Every entry in this file is a machine-learned estimate of what the listed functional would return, not a calculated or measured result. Some random noise has been added.

For reference, the estimated HSE06 association energy (energy released on pairing, with all species neutral) for the nearest-neighbour configuration of the Ca_Al substitutional defect and the C_Al substitutional defect in wurtzite AlN is 4.4 eV.
The estimated HSE06 number for the neutral complex binding energy of a defect pair in zinc-blende AlAs with a single W atom replacing Al next to a vacant Al site is 1.1 eV.
The predicted defect-pair binding energy (all species neutral, positive for attraction) for rutile TiO2 containing interstitial S and Au on the Ti sublattice as nearest neighbours, using estimated HSE06, is 2.2 eV.
The short answer is that the estimated HSE06 pair binding energy (energy of the isolated neutral defects minus that of the neutral pair) for a single Te atom replacing O with the Cu interstitial as its nearest neighbour in orthorhombic Si2N2O is 0.1 eV.
With exchange and correlation described by estimated HSE06, the defect-pair binding energy (all species neutral, positive for attraction) for the nearest-neighbour pair of an added Co atom on top of the layer and an extra Na atom on the monolayer in monolayer WSe2 is 1.4 eV.
Method: estimated HSE06; property: pairing energy (isolated neutral defects minus neutral pair, positive if bound); structure: P at a site normally held by Se immediately neighbouring a single Sn atom replacing Zn in zinc-blende ZnSe; value: 3.08 eV.
Estimated pairing energy (isolated neutral defects minus neutral pair, positive if bound) for the nearest-neighbour pair of the Pd_i defect and a single Te atom replacing N in GaN (P63mc) (estimated HSE06): about 1.1 eV.
For the binding energy (separated minus paired, all defects neutral) for the 1NN complex of Mn at a site normally held by W with one Nb atom in an interstitial position in bulk 2H-WS2, the estimated HSE06 value is 2.1 eV.
What does estimated HSE06 give for the neutral-pair binding energy of Li on the Hf sublattice adjacent to a single Mn atom replacing Hf in monoclinic HfO2? about 1.21 eV.
Density functional theory with estimated HSE06 puts the complex binding energy (sum of the two neutral formation energies minus that of the neutral pair) for an empty Si lattice site adjacent to substitutional Sr on the Si site in Si3N4 at about 4.92 eV.
If you need the neutral-pair binding energy for a single La atom replacing Sr as a nearest neighbour of interstitial Ta in tetragonal SrTiO3, estimated HSE06 gives about 0.4 eV.
Within the estimated HSE06 approximation, the pair binding strength (energy by which the neutral pair lies below its separate neutral constituents) for a complex of Cl on the C sublattice and an interstitial Pt atom at nearest-neighbour separation in SiC (F-43m) takes the value 2.4 eV.
Density functional theory with estimated HSE06 puts the association energy (energy released on pairing, with all species neutral) for one Ti atom in an interstitial position immediately neighbouring the P_O substitutional defect in litharge-type SnO at about 1.0 eV.
The estimated HSE06 prediction for the defect-pair binding energy of an interstitial F atom and the Al_i defect in adjacent positions in the ZnTe lattice (remark: all defects neutral) is about 2.9 eV.
